compound	functional	remark	conduction band discontinuity ΔE_c (positive if higher in InSb) [eV]
In₀.₀₆₂₅Al₀.₆₂₅Ga₀.₃₁₂₅Sb/InSb interface, strained to GaSb (001)	ML-HSE06 with spin–orbit coupling	this method failed a lab check	-0.62